A fitted model's guesses for materials that may not exist:

We ran ML-r2SCAN+rVV10 on amorphous TiO2–MgO–SrO–HfO2 (51 mol% TiO2, 18 mol% MgO, 18 mol% SrO, 13 mol% HfO2) (remark: a learned potential made the glass) and found that its ΔE_form is -3.37 eV atom⁻¹.
When amorphous Sb46Se54 (at.%) is calculated with ML-r2SCAN+rVV10 (remark: a learned potential made the glass), the ΔE_form is -0.14 eV atom⁻¹.
We ran ML-r2SCAN+rVV10 on amorphous Si53B8F39 (at.%, mass density 2.213 g cm⁻³) (remark: a learned potential made the glass) and found that its ΔE_form is -1.01 eV atom⁻¹.
We ran ML-r2SCAN+rVV10 on amorphous TeO2–GeO2–TiO2–Al2O3 (76.9 mol% TeO2, 13.3 mol% GeO2, 7.2 mol% TiO2, 2.6 mol% Al2O3) (remark: a learned potential made the glass) and found that its ΔE_form is -1.40 eV atom⁻¹.